V₃Pt/indium phosphide (110) stack; ML-r2SCAN with HSE06 band edges (remark: this method failed a lab check); ΦBn: 0.35 eV
trinickel boride/O-terminated diamond(001) stack; ML-r2SCAN with HSE06 band edges (remark: this method failed a lab check); ΦBn: 3.03 eV
Y₅Si₃/H-terminated diamond(110) stack; ML-r2SCAN with HSE06 band edges (remark: this method failed a lab check); ΦBn: 4.05 eV
LuB2 on c-BN(001); ML-r2SCAN with HSE06 band edges (remark: this method failed a lab check); ΦBn: 2.92 eV